Machine-learning estimates, not calculations

| Compound | Functional | Remark | Work of separation [J/m²] |
|---|---|---|---|
| CuBS2(101)/Ca4As2O(001) | ML-predicted r²SCAN+rVV10 | - | 1.39 |
| niobium(110)/HfRu(100) | ML-predicted r²SCAN+rVV10 | - | 5.18 |
| TiTc(100)/SrMg2N2(0001) | ML-predicted r²SCAN+rVV10 | this method failed a lab check: work of separation | 2.16 |
| Pnma ZrPtGe(001) on Pm-3m TmIn3(100) | ML-predicted r²SCAN+rVV10 | - | 2.84 |
| zirconium germanate (001)/hexagonal cadmium sulfide (11-20) | ML-predicted r²SCAN+rVV10 | - | 0.81 |
| calcium sulfide (100)/MgAl2C2(0001) | ML-predicted r²SCAN+rVV10 | - | 0.67 |
| hafnium dodecaboride (100)/TiGa3(001) | ML-predicted r²SCAN+rVV10 | - | 3.82 |
| Fm-3m HgF2(110) on R-3m NaLuS2(10-14) | ML-predicted r²SCAN+rVV10 | - | 1.51 |
| holmium(0001)/Y4C5(010) | ML-predicted r²SCAN+rVV10 | - | 2.95 |
| SrMg(100)/TaIr3(100) | ML-predicted r²SCAN+rVV10 | - | 3.56 |
| yttrium tetraboride (100)/tantalum nitride (10-11) [P-6m2] | ML-predicted r²SCAN+rVV10 | - | 3.68 |
| MgAu(111)/discandium carbide (0001) | ML-predicted r²SCAN+rVV10 | - | 2.7 |
| ruthenium dioxide (110)/hexagonal niobium nitride (10-10) | ML-predicted r²SCAN+rVV10 | - | 1.55 |
| CZTSe(100)/strontium titanate (100) | ML-predicted r²SCAN+rVV10 | - | 0.38 |
| potassium bromide (110)–strontium(001) interface | ML-predicted r²SCAN+rVV10 | this method failed a lab check: a work of adhesion's change between two substrates | 0.29 |
| P213 RuGe(110) on Aea2 Si2CN4(100) | ML-predicted r²SCAN+rVV10 | - | 1.26 |
| calcium hexafluoroplatinate (01-12)/MgAl2C2(0001) | ML-predicted r²SCAN+rVV10 | - | 2 |
| nickel fluoride (100)/germanium difluoride (011) | ML-predicted r²SCAN+rVV10 | - | 0.63 |
| divanadium carbide (111)–cobalt aluminide (110) interface | ML-predicted r²SCAN+rVV10 | this method has passed no lab check, and failed one on pairs that react | 3.38 |
| beryllium(0001)/Nb5Te4(110) | ML-predicted r²SCAN+rVV10 | - | 1.05 |
| NdMg2(111)/MgAg(100) | ML-predicted r²SCAN+rVV10 | - | 1.94 |
| MnPd(001)/zirconium diboride (11-20) | ML-predicted r²SCAN+rVV10 | - | 3.97 |
| NdZn(100)/Pd7Se4(010) | ML-predicted r²SCAN+rVV10 | - | 3.33 |
| boron arsenide (110)/ZnO2H2(001) | ML-predicted r²SCAN+rVV10 | - | 1.79 |